{"formula": "Sm7TmGa8O24", "sg": "Cm", "case": "(001) surface", "xc": "ML-r2SCAN meta-GGA", "surface energy [J/m²]": 1.50}